Surrogate-model predictions

Na₂PtO₂(001) on LaTaO₄(001) by ML-predicted r2SCAN+rVV10 => work of separation (WoS) 1.1 J m⁻²
Bi₂Te₃(0001) on YOF(011̄2) by ML-predicted r2SCAN+rVV10 => work of separation (WoS) 0.3 J m⁻²
P4/mbm Hf3Si2(100) on Pm-3m YZn(111) by ML-predicted r2SCAN+rVV10 => work of separation (WoS) 3.1 J m⁻²
AuZn(110) on VB(010) by ML-predicted r2SCAN+rVV10 => work of separation (WoS) 3.3 J m⁻²
orthorhombic perovskite BaTiO₃(100) on Cs₂Se₃(010) by ML-predicted r2SCAN+rVV10 => work of separation (WoS) 0.6 J m⁻²
Pmmn Cu3Al(100) on I41/a SrAu2O4(110) by ML-predicted r2SCAN+rVV10 (remark: this method failed a lab check: work of separation) => work of separation (WoS) 3.6 J m⁻²
I4/mcm Ta2Si(101) on C2/m Ga2O3(100) by ML-predicted r2SCAN+rVV10 (remark: this method failed a lab check: work of separation) => work of separation (WoS) 1.5 J m⁻²
P4/mmm K2PtCl4(001) on F-43m BAs(110) by ML-predicted r2SCAN+rVV10 => work of separation (WoS) 0.2 J m⁻²
Ag(111) on an α-silicon nitride-structured Si₃N₄(101̄0) substrate by ML-predicted r2SCAN+rVV10 (remark: this method failed its lab check) => interfacial cleavage energy 1.3 J m⁻²
Fm-3m TbTe(100) on P-3m1 HfS2(0001) by ML-predicted r2SCAN+rVV10 (remark: this method failed a lab check: work of separation) => work of separation (WoS) 0.7 J m⁻²
YbHg(110) on VIr₃(100) by ML-predicted r2SCAN+rVV10 => work of separation (WoS) 3.4 J m⁻²
RbF(100) on RbN₃(001) by ML-predicted r2SCAN+rVV10 => work of separation (WoS) 0.2 J m⁻²
PbBr₂(001) on OsAs₂(010) by ML-predicted r2SCAN+rVV10 => work of separation (WoS) 0.6 J m⁻²
hexagonal YSi₂(101̄1) on PtSn(101̄0) by ML-predicted r2SCAN+rVV10 => work of separation (WoS) 1.6 J m⁻²
Au(110) on MgSiN₂(010) by ML-predicted r2SCAN+rVV10 (remark: this method failed a lab check: work of separation) => work of separation (WoS) 1.3 J m⁻²
hexagonal NbN(101̄1) on B₁₃C₂(0001) by ML-predicted r2SCAN+rVV10 => work of separation (WoS) 3.9 J m⁻²